| compound | theory | barrier height for holes going from SrTiO3 to InPS4 [eV] |
|---|---|---|
| cubic SrTiO3(100) deposited on tetragonal InPS4(100) | ML-r2SCAN+rVV10 with HSE06 band edges | 1.2 |